Estimates, from a fitted model

Each compound, then its ML-estimated band gap energy [eV]
K2Hg3(SnO4)2 2.7
CuSb0.09Bi0.91S2 1.0
Cu2TeMoO7 2.6
H2Se 4.2
K2Cd(GeSe3)2 (space group #9) 2.2
strontium calcium titanium oxide (Sr0.1Ca4.9Ti4O13) 3.4
Ba2O3 (space group P21/c) 3.5
Ba2As0.46Sb1.54S5 (space group #4) 1.8
Cd2Ga0.97In0.03AgS4 2.2
Cs2IrBr6 1.4
K2PdI2Br4 1.4
Dy3Mg0.45Cd0.05SiS7 2.7
strontium zirconium hafnium sulfide (SrZr0.25Hf0.75S3) 2.0
CdGaO(BiO3) 2.7
SbBr 1.1
Fe6MoO12 2.0
P2O4.98S0.02 7.7
copper bismuth oxide (Cu3BiO4) 1.1
K2Rb2Te7S3O26 3.7
AgSrCO3F 4.2
cesium gallium silver telluride (CsGa2Ag3Te5) 1.3
CrBi2O6 1.7
Na6Tb4Zn3Sn3S18 2.7
YCrTeSe6 0.72